Surrogate-model predictions

- θ-Al2O3, Hf_Al substitution paired with tellurium on the oxygen site: ML-estimated HSE06 (remark: shallow levels aren't counted) (+1/0) level measured from the valence band maximum 5.34 eV
- w-AlN, complex of W substituting for Al and the Hf_Al substitutional defect at nearest-neighbour separation: ML-predicted HSE06 (remark: shallow levels aren't counted) transition level above valence band (+1/0) 4.09 eV
- wurtzite GaN in P63mc, Hf on Ga's site next to interstitial F: ML-HSE06 (remark: shallow levels aren't counted) ε(+1/0) referenced to the valence band edge 0.23 eV
- rutile (TiO2), nearest-neighbor pair of a Cu_i interstitial and C at an O site: surrogate HSE06 (remark: shallow levels aren't counted) +5/-1 level relative to the VBM 2.52 eV
- rutile SnO2, complex formed by Sb at the Sn position and a vanadium interstitial: ML-predicted DFT-HSE06 (remark: shallow levels aren't counted) transition level above valence band (+4/+3) 1.7 eV
- polar orthorhombic HfO2, Te at a site normally held by O adjacent to substitutional Ta on the Hf site: ML-HSE06 (remark: shallow levels aren't counted) -2/-3 level relative to the VBM 5.25 eV
- alpha-quartz SiO2 in P3221, complex of Ba replacing a Si atom and a C_i interstitial: ML-predicted HSE06 (remark: shallow levels aren't counted) transition level above valence band (-1/-2) 6.03 eV
- HfZrO4 in Pc, nearest-neighbor pair of In at a Hf site and C substituting for Hf, an ordered alloy: ML-predicted HSE06 (remark: shallow levels aren't counted) transition level for -3/-5 relative to the VBM 5.08 eV
- m-ZrO2, Ge on Zr's site next to interstitial Cu: ML-predicted HSE06 (remark: shallow levels aren't counted) E(+2/+1) − E_VBM 2.44 eV
- InGaZnO4 in P2/m, single In vacancy paired with Ca substituting for In at nearest-neighbour distance, an ordered alloy: ML-predicted HSE06 (remark: shallow levels aren't counted) position of the -3/-4 level above the VBM 2.09 eV
- 4H-SiC, Zn-on-Si substitution immediately neighbouring the Ti-on-Si substitution: ML-HSE06 (remark: shallow levels aren't counted) ε(0/-1) referenced to the valence band edge 0.41 eV
- silicon, Pd on Si's site next to S on Si's site: ML-predicted HSE06 (remark: shallow levels aren't counted) transition level for +2/+1 relative to the VBM 0.24 eV